Rough figures, taken from calculations and perturbed at random.

With approximate DFT-HSE06, the Eb for neutral pair from neutral constituents (energy cost of separating the pair) for N on S's site next to Nb on Mo's site in 2H-MoS2 (P63/mmc) is 0.19 eV.
Evaluating the acceptor level (0/−) above Ev for the F–F complex (Fᵢ–F_O) in baddeleyite (ZrO₂) (remark: F_O–F_i can rearrange into a lower defect) with approximate PBE0 gives 5.75 eV.
In this work, the conduction-band edge of MoS₂ above that of SnSe₂ for P63/mmc MoS2(0001) on P-3m1 SnSe2(0001) at the approximate r2SCAN+rVV10 with HSE06 band edges level is about 0.57 eV.
The energy barrier for migration within the (0 0 1) plane for O-vacancy-assisted migration of O-site S in GeO₂ (P4₂/mnm, No. 136, rutile, doubly positive), according to approximate DFT-HSE06, is 2.44 eV.
For the double donor level (2+/+) above Ev of the Ge–Al complex (GeY–AlY) in bixbyite Y₂O₃, approximate DFT-r2SCAN yields about 0.45 eV.
With exchange and correlation described by approximate DFT-r2SCAN, the Em in the (1 0 0) plane (upper bound) for Si interstitial migration in Al₂O₃ (C2/m, No. 12, θ-phase, net charge +4) (remark: In r2SCAN a form with the displaced host atom further from the guest, or the host further rearranged, lies up to 0.2 eV below the lowest compact form) is 2.3 eV.
The value we adopt for the approximate DFT-HSE06 double acceptor level (−/2−) above Ev of C on O's site next to F on O's site in HfZrO4 (Pc, an ordered alloy) is about 5.50 eV.
If you need the conduction-band edge of BiITe above that of GaS for the BiITe/GaS vdW heterojunction, approximate r2SCAN+rVV10 with HSE06 band edges gives about -0.90 eV.
This section concerns the hydrogen interstitial at the interface between AlN and the GaN(0001) substrate (2.85×10¹⁴ atoms/cm²), whose bulk-to-interface segregation energy ΔE_seg (GaN bulk reference) in approximate DFT-HSE06 is -0.1 eV.
The valence-band edge of PdS₂ above that of PtSeS for PtSeS on PdS2 (remark: this method failed a lab check: barrier for holes), according to approximate r2SCAN+rVV10 with HSE06 band edges, is about 0.3 eV.
Q: What is the approximate DFT-r2SCAN 3D migration energy Em (upper bound) for Nb migration by the vacancy mechanism in SnO2 (P42/mnm, rutile, on Sn's site, paired with a vacancy of Sn, charge -3)? A: 4.78 eV.
Based on approximate DFT-HSE06, the impurity energy on the Al sublattice in the first atomic plane of AlAs, referenced to the principal interfacial site for Ge_Al or Ge_Ga at the AlAs/GaAs(001) interface (1.56×10¹⁴ atoms/cm²) is estimated at about -0.05 eV.
